Output of a DFT surrogate for materials that may not exist (not calculations):

Calculations on the (301) surface of MnCoB (space group Fmmm) with ML-r²SCAN yield a work function Φ of 4.49 eV. With ML-r2SCAN+rVV10, we obtain for a-Al2O3-SiO2-ZrO2 (40.8 mol% SiO2 and 18.3 mol% ZrO2, balance Al2O3) (remark: a learned potential made the glass) a volumetric mass density of 3.22 g cm⁻³. With ML-r²SCAN, we obtain for a neutral oxygen vacancy in SrAlGe2BiO8 (space group P-6, no. 174) (O-rich) a formation enthalpy of 3.39 eV. Calculations on the Si3Ge/amorphous La0.6Sc0.4O1.5 interface with ML-r2SCAN with hybrid band edges (remark: a learned potential made the glass; this method failed a lab check) yield a conduction-edge offset (insulator minus the semiconductor) of 2.07 eV. Calculations on KEuO2 (space group R-3m, no. 166) with ML-PBEsol+U yield a static k value of 15.1. Calculations on V2AlC(0001)/NdBO3(100) with ML-r2SCAN+rVV10 with HSE06 band edges (remark: this method failed a lab check; 4f levels left out) yield an n-type barrier height of 2.02 eV. Calculations on ordered Pt2PTe0.5S0.5 (space group P2/m, no. 10) with ML-r2SCAN+rVV10 yield a G-modulus of 32.1 GPa. With ML-HSE, we obtain for YbSc3(BO3)4 (space group P-1, no. 2) an estimated bandgap energy of 4.31 eV. With ML-r²SCAN, we obtain for YAuO3 (space group P2_1/m, no. 11) an incompressibility of 133 GPa. With ML-r²SCAN, we obtain for a Na/AlGaN2(000-1) stack a specific interface energy γ_i of 1.60 J m⁻². With ML-r2SCAN with HSE06 band edges, we obtain for carbon-site silicon in C15H18N2O3 (space group P-1, no. 2) (remark: further charges may be stable) a transition level ε(-/0) measured from the VBM of 3.24 eV. Calculations on AgZn2InS4 (space group I-42m) with ML-optB86b-vdW yield a formation energy of -0.63 eV per atom. With ML-r2SCAN+rVV10, we obtain for amorphous W28N35Cu37 at 3.137 g/cm³ (remark: a learned potential made the glass) a formation energy relative to the pure elements of 0.14 eV per atom. Calculations on Lu7TaAl24O48 (space group P1, no. 1) with ML-r²SCAN yield an estimated bandgap energy of 1.13 eV. Calculations on Y2Ir3Al5 (space group Cmc2_1, no. 36) with ML-r2SCAN, quasi-harmonic to first order yield a r2SCAN-calculated average linear thermal expansivity at T = 300 K of 8.8 ppm/°C. Calculations on a (103)-oriented CaLa2Bi9 surface (space group P4/mmm, no. 123) with ML-r2SCAN+rVV10 yield a work function Φ of 3.91 eV. With ML-r2SCAN+rVV10 with HSE06 band edges, we obtain for Pt3Sn(111) on CdF2(111) an n-type barrier height of 0.90 eV. Calculations on monolayer MoSSe (Se side down) on Td-MoTe2 with ML-r2SCAN+rVV10 with HSE06 band edges (remark: this method failed a lab check) yield an n-type barrier height of 1.07 eV. Calculations on the junction between InxGa1−xP (x = 0.3125) and Si1−xSnx (x = 0.125), (110) orientation, at the in-plane lattice constant of Ge with ML-HSE06+SOC (remark: this method failed a lab check) yield a valence band step from the second layer to the first layer of -0.51 eV. With ML-r2SCAN+rVV10, we obtain for the (10-1) surface of LaLuTe3 (space group P21/m) an ionization potential (IP) of 5.22 eV. With ML-r²SCAN, we obtain for Sr7Mn2CdO10 (space group P1, no. 1) an estimated bandgap energy of 1.55 eV. With ML-r²SCAN, we obtain for Ba4Ca2LaAgZr8O24 (space group Pm, no. 6) (temperature: 300) an isotopically pure average lattice thermal conductivity at 300 K (r2SCAN, BTE) of 1.56 W/mK. Calculations on the junction between Si and Ge1−xSnx (x = 0.03125), (001) orientation, at the in-plane lattice constant of Si with ML-HSE06+SOC (remark: this method failed a lab check) yield a conduction band step from the first layer to the second layer of 0.37 eV. With ML-r2SCAN with hybrid band edges, we obtain for the 4H-SiC/amorphous Sr0.7Sc0.3O1.15 interface (remark: a learned potential made the glass; this method failed a lab check) a conduction-edge offset (insulator minus the semiconductor) of -0.19 eV.